Estimated by a model fitted to DFT

tantalum(110)/diniobium carbide (100) interface
functional: ML-predicted r2SCAN+rVV10
work of separation: 3.8 J/m²